Approximate values from a learned model for materials that may not exist

Calculations on amorphous Si97Al3 oxynitride with 76% N with ML-r2SCAN+rVV10 (remark: a learned potential made the glass) yield a ΔE_form of -1.5 eV atom⁻¹.
With ML-r2SCAN, we obtain for the (110) face of AlSi (space group Pm-3m) a work function φ of 4.3 eV.
Calculations on the (021) face of CsGdNiO3 (space group Cmcm) (from the bulk band edges) with ML-HSE06 yield a VBM depth below vacuum of 4.3 eV.
With ML-HSE06, we obtain for a vacancy on the H sublattice in Ca(BrO3)2·H2O (space group C2/c) (remark: further charges may be stable) a (0/1−) thermodynamic transition level above the valence band edge of 2.5 eV.
With ML-r2SCAN, we obtain for a-Al2O3 with a Ba3Ta overlayer (remark: a learned potential made the glass; this method failed a lab check) a metal gate effective work function of 3.3 eV.
With ML-r2SCAN on a learned potential's paths, we obtain for Rh migration by the vacancy mechanism in SrCoRhP2 (space group I-4m2) (path: the easiest) a barrier height for migration of 2.1 eV.
With ML-r2SCAN, quasi-harmonic to first order, we obtain for SSiSb2 (space group I-42d) a mean linear thermal expansion coefficient at room temperature from r2SCAN of 10 ppm/K.
With ML-r2SCAN, we obtain for a-Al0.52Si0.48O1.309N0.287 (remark: a learned potential made the glass) an energy of formation per atom of -2.6 eV atom⁻¹.